ML-r2SCAN+U gives Li4MnPtO6 (C2) a distance to the next valence band of its spin of 0.137 eV.
ML-DFT-r2SCAN gives Na3Mg2USe6 (C2/m) a distance to the next valence band of its spin of 0.143 eV.
ML-r2SCAN+U gives Mn2SO6 (Pbcm) a distance to the next valence band of its spin of 0.007 eV.
ML-r2SCAN+U gives SrCa3U2B2O12 (P-1) a distance to the next valence band of its spin of 0.492 eV.
ML-r2SCAN+U gives Tl2MgMnCl6 (P4_12_12) a distance to the next valence band of its spin of 0.006 eV.
ML-r2SCAN+U gives Sr4VMo2WO12 (P-1) a distance to the next valence band of its spin of 0.047 eV.
ML-DFT-r2SCAN gives K4Eu2USi4O16 (P-1) a distance to the next valence band of its spin of 0.004 eV.
ML-r2SCAN+rVV10 predicts that Rb2NpS2Br4 (C2/m) has a distance to the next valence band of its spin of 0.146 eV.
ML-DFT-r2SCAN predicts that TlFeTcAg4F12 (P-31c) has a distance to the next valence band of its spin of 0.006 eV.
ML-r2SCAN+U+rVV10 gives Rb2KVBr6 (Fm-3m) a distance to the next valence band of its spin of 0.005 eV.
ML-DFT-r2SCAN gives CuTi2F11 (P1) a distance to the next valence band of its spin of 0.010 eV.
ML-r2SCAN+U gives C2H7MnO8P (P2_1/c) a distance to the next valence band of its spin of 0.005 eV.
ML-DFT-r2SCAN predicts that BaCu(TeO3)2 (C2/c) has a distance to the next valence band of its spin of 0.004 eV.
ML-r2SCAN+U gives Sr3CrFe12BiO25 (P3) a distance to the next valence band of its spin of 0.040 eV.
ML-r2SCAN+U predicts that YBi3Cr4O12 (Pm) has a distance to the next valence band of its spin of 0.025 eV.
ML-r2SCAN+U gives Co(S2O5)(HSO3) (P2_1/c) a distance to the next valence band of its spin of 0.008 eV.
ML-r2SCAN+U gives Zn6NiMnO8 (P4/mmm) a distance to the next valence band of its spin of 0.025 eV.
ML-r2SCAN+U predicts that MgCo2CuO4 (P6_3) has a distance to the next valence band of its spin of 0.006 eV.
ML-r2SCAN+U gives Li2MnCl4 (C2/c) a distance to the next valence band of its spin of 0.012 eV.
ML-r2SCAN+U predicts that MnScF5 (Immm) has a distance to the next valence band of its spin of 0.704 eV.
ML-r2SCAN+U predicts that Mg2Mn3Co2O11 (R3) has a distance to the next valence band of its spin of 0.013 eV.
ML-DFT-r2SCAN gives LiSr2Mn2N3 (C2/c) a distance to the next valence band of its spin of 0.024 eV.
ML-r2SCAN+U gives Ti2Mn3V2SbO14 (C2/c) a distance to the next valence band of its spin of 0.016 eV.
ML-r2SCAN+U gives Li5CoF8 (Cmmm) a distance to the next valence band of its spin of 0.011 eV.
ML-r2SCAN+rVV10 predicts that Rb5K2Ag8V5O20 (P1) has a distance to the next valence band of its spin of 0.111 eV.
ML-DFT-r2SCAN gives Li2IrF6 (P4_2/mnm) a distance to the next valence band of its spin of 0.001 eV.
ML-r2SCAN+U gives SrGa2VO6 (C2/c) a distance to the next valence band of its spin of 0.005 eV.
ML-DFT-r2SCAN predicts that InAl2CrS6 (C2/c) has a distance to the next valence band of its spin of 0.019 eV.
ML-DFT-r2SCAN gives Pb2BiPu3O12 (R-3m) a distance to the next valence band of its spin of 0.157 eV.
ML-r2SCAN+U gives ScTaVO6 (P4_2nm) a distance to the next valence band of its spin of 0.000 eV.
ML-r2SCAN+U predicts that CsV(HPS3)2 (Cmc2_1) has a distance to the next valence band of its spin of 0.016 eV.
ML-r2SCAN+U predicts that Mn2Ga2FeTe2O10 (R3m) has a distance to the next valence band of its spin of 0.019 eV.